Estimates for ideal, clean interfaces

Zr2InN(10-10) on a PtAl(110) substrate was studied in ML-r2SCAN+rVV10, where its separation work equals 2.5 J/m^2.
MoB(001) on a MoSi2(101) substrate was studied in ML-r2SCAN+rVV10, where its separation work equals 3.6 J/m^2.
Pm-3m HfIr3(100) on P63/mcm Zr5Al3C(10-10) was studied in ML-r2SCAN+rVV10, where its separation work equals 5.9 J/m^2.
Ca2Nb2O7(110) on a SiC(110) [F-43m] substrate was studied in ML-r2SCAN+rVV10, where its separation work equals 1.4 J/m^2.